Estimated by a model fitted to DFT

| Compound | Method | Remark | Work of separation [J/m²] |
|---|---|---|---|
| P63/mmc Ti3Al(0001) on P-3m1 Sb2Te(0001) | estimated r2SCAN+rVV10 | - | 1.7 |
| tetragonal CuAu(001)/orthorhombic W2C(101) | estimated r2SCAN+rVV10 | - | 4.21 |
| cubic LuRh2(110)/bcc V(110) | estimated r2SCAN+rVV10 | - | 5.17 |
| tetragonal MoO2(100)/ZrSi2-type HfGe2(021) | estimated r2SCAN+rVV10 | - | 1.17 |
| orthorhombic HfSi2(010)/orthorhombic TiGe2(111) | estimated r2SCAN+rVV10 | - | 2.69 |
| hexagonal TaSi2(0001)/rhombohedral RbHoSe2(0001) | estimated r2SCAN+rVV10 | this method failed a lab check: work of separation | 0.3 |
| cubic LaPd3(100)/rock-salt MgO(100) | estimated r2SCAN+rVV10 | this method failed a lab check: work of separation | 1.26 |
| P42/mnm MoO2(101) on Pm-3m CsCl(110) | estimated r2SCAN+rVV10 | this method failed a lab check: work of separation | 0.62 |